compound & space group & functional & predicted least direct gap with spin-orbit coupling [eV] \\
\hline
Au4I3Cl & #35 & ML-r2SCAN+rVV10 & 1.6 \\
Zn2AlSbO6 & #47 & ML-DFT-HSE06 & 3.7 \\
Na2TiBr6 (sodium titanium bromide) & #162 & ML-DFT-HSE06 & 2.7 \\
RbWSbO6 & #46 & ML-DFT-r2SCAN & 3.5 \\